Predictions of a model fitted to DFT for real and hypothetical materials

formula & space group & functional & magnetisation [T] \\
\hline
MnRuSb & F-43m & ML-r2SCAN & 0.680 \\